{"formula": "phosphorus (P)", "sg": "Cmce", "case": "dilute Zn impurity", "xc": "ML-r2SCAN+rVV10", "heat of solution with respect to the pure elemental solute [eV]": 0.55}
{"formula": "TaCo5Zn6", "sg": "Immm", "xc": "ML-r²SCAN", "Drude plasma frequency [eV]": 2.42}
{"formula": "cubic ScAs(100) on a cubic ScPt3(100) substrate", "xc": "ML-r2SCAN+rVV10", "remark": "this method failed a lab check", "work of separation per unit area [J/m²]": 2.95}
{"formula": "La3Tm3In2S12", "sg": "Pnnm", "xc": "ML-r²SCAN", "remark": "4f levels left out", "estimated band gap [eV]": 1.59}